Surrogate-model predictions

With estimated r2SCAN+rVV10, we obtain for ZrIr<sub>3</sub>(100)/HfH<sub>2</sub>(101) a work per unit area to separate the interface into two free surfaces of 4.59 J m⁻². With estimated r2SCAN+rVV10, we obtain for ScAs(100)/AgScSe<sub>2</sub>(10-12) (remark: this method failed a lab check: work of separation) a work per unit area to separate the interface into two free surfaces of 1.03 J m⁻². Calculations on AlN(10-10)/K<sub>2</sub>PdCl<sub>4</sub>(111) with estimated r2SCAN+rVV10 yield a work per unit area to separate the interface into two free surfaces of 0.54 J m⁻². Calculations on HfN(100)/FeNi<sub>3</sub>(100) with estimated r2SCAN+rVV10 yield a work per unit area to separate the interface into two free surfaces of 3.35 J m⁻². Calculations on B<sub>2</sub>O<sub>3</sub>(01-11)/AlInAs<sub>2</sub>(100) [zincblende (110)] with estimated r2SCAN+rVV10 yield a work per unit area to separate the interface into two free surfaces of 0.25 J m⁻². Calculations on Ba<sub>4</sub>Sb<sub>2</sub>O(001)/monoclinic BiVO<sub>4</sub>(010) with estimated r2SCAN+rVV10 yield a work per unit area to separate the interface into two free surfaces of 1.03 J m⁻². Calculations on Pt<sub>2</sub>Si(100)/NaRhO<sub>2</sub>(10-14) with estimated r2SCAN+rVV10 (remark: this method failed a lab check: work of separation) yield a work per unit area to separate the interface into two free surfaces of 1.57 J m⁻². With estimated r2SCAN+rVV10, we obtain for TiN(100)/InTe(110) a work per unit area to separate the interface into two free surfaces of 0.98 J m⁻². With estimated r2SCAN+rVV10, we obtain for FePd(001)/CoSi(100) a work per unit area to separate the interface into two free surfaces of 4.49 J m⁻². Calculations on Pm-3m Cu3Au(100) on I4/mcm Hf2Si(211) with estimated r2SCAN+rVV10 yield a work per unit area to separate the interface into two free surfaces of 3.72 J m⁻². Calculations on R-3 BaSnF6(11-20) on P63/mmc LaSeF(0001) with estimated r2SCAN+rVV10 yield a work per unit area to separate the interface into two free surfaces of 0.77 J m⁻². With estimated r2SCAN+rVV10, we obtain for Cu(111)/SrZn<sub>2</sub>As<sub>2</sub>(10-11) (remark: this method failed a lab check: work of separation) a work per unit area to separate the interface into two free surfaces of 1.35 J m⁻². Calculations on Sr<sub>2</sub>Ru<sub>3</sub>O<sub>10</sub>(100)/Co<sub>2</sub>MnSi(110) with estimated r2SCAN+rVV10 yield a work per unit area to separate the interface into two free surfaces of 2.16 J m⁻². With estimated r2SCAN+rVV10, we obtain for cubic SrZrO<sub>3</sub>(100)/Ge(111) a work per unit area to separate the interface into two free surfaces of 1.03 J m⁻². With estimated r2SCAN+rVV10, we obtain for cubic TaN(100)/MgB<sub>7</sub>(001) (remark: this method failed a lab check: work of separation) a work per unit area to separate the interface into two free surfaces of 2.26 J m⁻². With estimated r2SCAN+rVV10, we obtain for TaN(10-11) (P-62m)/InF<sub>3</sub>(10-11) (remark: this method failed a lab check: work of separation) a work per unit area to separate the interface into two free surfaces of 2.48 J m⁻². Calculations on YRh<sub>2</sub>(100)/VB(010) with estimated r2SCAN+rVV10 yield a work per unit area to separate the interface into two free surfaces of 4.4 J m⁻². Calculations on PtSn<sub>2</sub>(110)/Nb(110) with estimated r2SCAN+rVV10 yield a work per unit area to separate the interface into two free surfaces of 3.33 J m⁻². Calculations on Mn<sub>2</sub>Au(110)/hexagonal CdS(10-10) with estimated r2SCAN+rVV10 (remark: this method failed a lab check: work of separation) yield a work per unit area to separate the interface into two free surfaces of 1.11 J m⁻². Calculations on Co<sub>2</sub>FeAl(100)/Ba<sub>3</sub>SnO(100) with estimated r2SCAN+rVV10 yield a work per unit area to separate the interface into two free surfaces of 2.37 J m⁻². With estimated r2SCAN+rVV10, we obtain for V<sub>3</sub>S(110)/SbI<sub>3</sub>(0001) (remark: this method failed a lab check: work of separation) a work per unit area to separate the interface into two free surfaces of 0.95 J m⁻². Calculations on AgCoO<sub>2</sub>(0001)/hexagonal MoS<sub>2</sub>(0001) with estimated r2SCAN+rVV10 yield a work per unit area to separate the interface into two free surfaces of 1.2 J m⁻². Calculations on TiC(100)/YSi(001) with estimated r2SCAN+rVV10 yield a work per unit area to separate the interface into two free surfaces of 1.97 J m⁻². Calculations on Mo<sub>3</sub>Te<sub>4</sub>(10-11)/Ta<sub>2</sub>Te<sub>3</sub>(20-1) with estimated r2SCAN+rVV10 yield a work per unit area to separate the interface into two free surfaces of 0.33 J m⁻². Calculations on F-43m LiAlSi(110) on Fd-3m C(110) with estimated r2SCAN+rVV10 yield a work per unit area to separate the interface into two free surfaces of 3.46 J m⁻². With estimated r2SCAN+rVV10, we obtain for P63/mmc BN(0001) on Pnma BaBr2(001) a work per unit area to separate the interface into two free surfaces of 0.32 J m⁻². Calculations on Co<sub>2</sub>MnSi(110)/Nb<sub>2</sub>B<sub>3</sub>(010) with estimated r2SCAN+rVV10 yield a work per unit area to separate the interface into two free surfaces of 4.13 J m⁻². Calculations on a NiAl(110)/spinel-structured ZnGa<sub>2</sub>O<sub>4</sub>(001) stack with estimated r2SCAN+rVV10 (remark: this method failed a lab check: a work of adhesion's change between two substrates) yield a reversible work per unit area to separate the interface into two free surfaces of 1.23 J m⁻². Calculations on Pnma GeSe(100) on R-3m CdCl2(0001) with estimated r2SCAN+rVV10 yield a work per unit area to separate the interface into two free surfaces of 0.24 J m⁻². Calculations on Im-3m Nb(110) on Fd-3m TiW(100) [bcc (100)] with estimated r2SCAN+rVV10 yield a work per unit area to separate the interface into two free surfaces of 4.03 J m⁻². With estimated r2SCAN+rVV10, we obtain for LuS(100)/CoAl<sub>2</sub>O<sub>4</sub>(100) (remark: this method failed a lab check: work of separation) a work per unit area to separate the interface into two free surfaces of 2.6 J m⁻². Calculations on ScPdSb(110)/MgF<sub>2</sub>(110) with estimated r2SCAN+rVV10 yield a work per unit area to separate the interface into two free surfaces of 1.22 J m⁻².